ML-HSE06 predicts that CsBC2F8 (P21/m) has an estimated energy band gap of 8.86 eV.
ML-HSE06 predicts that InGeAsS (R3m) has an estimated energy band gap of 1.12 eV.